Machine-learning estimates for real and hypothetical materials (not calculations).

When orthorhombic ScTeAuO6 (Amm2) is calculated with ML-r²SCAN, the size of hydrostatic d is 1.12 pC/N.
We ran ML-r2SCAN and HSE06 on monoclinic Ca4GdO(FeO3)3 (Cm) and found that its size of hydrostatic d is 2.42 pC/N.
When melilite-type Sr2CuSi2O7 is calculated with ML-r2SCAN and HSE06, the size of hydrostatic d is 0.00 pC/N.
We ran ML-r2SCAN+rVV10 and r2SCAN on tetragonal CuAlGeTe4 (I-4) and found that its size of hydrostatic d is 0.00 pC/N.
We ran ML-r²SCAN on BaAl2GeS6 (P1) and found that its size of hydrostatic d is 6.97 pC/N.
When rhombohedral BaGa2As2O7 (R32) is calculated with ML-r²SCAN, the size of hydrostatic d is 0.00 pC/N.
We ran ML-r2SCAN+U and HSE06 on rhombohedral MgRh2SnO6 (R3) and found that its size of hydrostatic d is 0.80 pC/N.
When monoclinic Li3Ga3Se4S4 (Cc) is calculated with ML-r²SCAN, the size of hydrostatic d is 2.17 pC/N.